{"compound": "Sn6SrO13", "space_group": "No. 2", "method": "ML-r2SCANh", "ε_∞": 3.62}
{"compound": "W12Zn11PbO48", "space_group": "No. 5", "method": "ML-r²SCAN", "ε_∞": 4.97}
{"compound": "ZrZnBi2O6", "space_group": "No. 32", "method": "ML-r²SCAN", "electronic dielectric permittivity ε_el (r2SCAN meta-GGA)": 5.36}
{"compound": "HfPaSbPt3S12", "space_group": "No. 3", "method": "ML-r2SCAN and r2SCAN+rVV10", "ε_∞": 9.8}
{"compound": "MnO2", "space_group": "No. 186", "method": "ML-r2SCAN+U and r2SCAN+U+rVV10", "ε_∞": 6.97}
{"compound": "ordered Hg0.5Cd0.5Se", "space_group": "No. 115", "method": "ML-r²SCAN", "ε_∞": 9.7}
{"compound": "VAgK2Se4", "space_group": "No. 70", "method": "ML-r2SCAN and r2SCAN+rVV10", "ε_∞": 5.39}
{"compound": "Hf2Sr3BaH16O16", "space_group": "No. 2", "method": "ML-r²SCAN", "ε_∞": 2.83}
{"compound": "IrIn2O5", "space_group": "No. 15", "method": "ML-r²SCAN", "ε_∞": 7.93}
{"compound": "CeS3", "space_group": "Cmcm", "method": "ML-HSE06", "ε_∞": 7.54}
{"compound": "Sc6TiO16P2", "space_group": "No. 1", "method": "ML-HSE06", "ε_∞": 3.62}
{"compound": "Y4Hg3O9", "space_group": "No. 155", "method": "ML-r2SCAN0", "ε_∞": 3.74}
{"compound": "Rb2KSr2W2O12As", "space_group": "No. 2", "method": "ML-r2SCAN0", "ε_∞": 2.46}
{"compound": "Cd4Sr3Si3O12Se", "space_group": "P-43n", "method": "ML-r²SCAN", "ε_∞": 3.21}
{"compound": "SrCa(O2)2", "space_group": "C2/m", "method": "ML-HSE06", "ε_∞": 2.96}
{"compound": "Ca2Ta2O7", "space_group": "Cmc21", "method": "ML-r²SCAN", "electronic dielectric permittivity ε_el (r2SCAN meta-GGA)": 4.15}